Machine-learning estimates, not calculations

When TiAl (101) bonded to Ta-terminated ε-Fe2N-structured Ta2N (0001) is calculated with ML-r2SCAN+rVV10 (remark: this method has passed no lab check, and failed one on pairs that react), the work of interfacial separation per unit area is 4.79 J/m².